Surrogate-model predictions (not calculations).

Compound & Symmetry & Method & Atomisation energy per atom including spin-orbit effects [eV per atom] \\
\hline
ZrWO$_3$(SeO$_3$) & P$\bar{1}$ & ML-DFT (r2SCAN) & 5.94 \\
Sr4BiSb2As & P2/m & ML-r2SCAN+rVV10 & 3.43 \\
La$_6$Ge$_2$SSe$_3$ & C2/m & ML-r2SCAN+rVV10 & 5.58 \\
VCl$_4$F & I$\bar{4}$ & ML-r2SCAN+rVV10 & 3.43 \\
Ca3Sc12In21GaBi12 & Amm2 & ML-DFT (r2SCAN) & 3.05 \\
Ta$_4$Rh$_4$Ir$_5$ & I4/m & ML-DFT (r2SCAN) & 7.02 \\
Zr$_3$Ta$_{21}$Nb$_{16}$Cd$_8$ & R3m & ML-DFT (r2SCAN) & 5.89 \\
Sc5ZrSi6 & Immm & ML-DFT (r2SCAN) & 5.26 \\
La$_2$Pd$_4$Cu$_2$B & I4/mmm & ML-DFT (r2SCAN) & 4.78 \\
TaNbCTe2 & P3m1 & ML-r2SCAN+rVV10 & 5.96 \\
AcTcO$_4$F$_2$ & P1 & ML-DFT (r2SCAN) & 5.59 \\
Nb$_2$PtC & Cmcm & ML-DFT (r2SCAN) & 7.05 \\
KTlHfS3 & P21/m & ML-r2SCAN+rVV10 & 4.48 \\
Li$_4$BiSbO$_6$ & C2 & ML-DFT (r2SCAN) & 4.06 \\
Mn4MgAu5 & P4/mmm & ML-DFT (r2SCAN) & 3.64 \\
Hf$_3$Zr$_2$NbN$_6$ & C2/m & ML-DFT (r2SCAN) & 7.14 \\
Mg$_9$NiPt$_{15}$W$_6$Se$_6$ & P2/m & ML-r2SCAN+rVV10 & 5.07 \\
Cu3Pd2Sn & Fddd & ML-DFT (r2SCAN) & 4.03 \\
Sc$_3$NiIn$_2$Al$_3$ & P$\bar{6}$2m & ML-DFT (r2SCAN) & 4.11 \\
Ca10Mg4Al3Zn6Ge3 & R-3m & ML-DFT (r2SCAN) & 2.64 \\
PrHfO$_3$F & P$\bar{3}$c1 & ML-DFT (r2SCAN) & 7.11 \\
Re$_4$Si$_{10}$AgAu & C2/m & ML-DFT (r2SCAN) & 5.26 \\
Ni$_2$AgAu$_3$ & P4/mmm & ML-DFT (r2SCAN) & 3.75 \\
PtTa$_2$Pd$_9$ & I4/mmm & ML-DFT (r2SCAN) & 5.20 \\
Mg$_5$Au$_6$Sn & Cmmm & ML-DFT (r2SCAN) & 3.24 \\
Sc$_3$AlMn$_8$ & P3m1 & ML-DFT (r2SCAN) & 3.60 \\
AcGaWO6 & P-31c & ML-DFT (r2SCAN) & 6.16 \\
KSeS4 & P-1 & ML-r2SCAN+rVV10 & 3.02 \\
CsSe$_4$ & P2$_1$/c & ML-r2SCAN+rVV10 & 2.73 \\
WMoNi & Fddd & ML-DFT (r2SCAN) & 5.92 \\
Sr4InAg2P12Pd & C2/m & ML-DFT (r2SCAN) & 3.69 \\
Ca$_2$Cu$_2$SbO$_6$ & C2/m & ML-DFT (r2SCAN) & 4.74 \\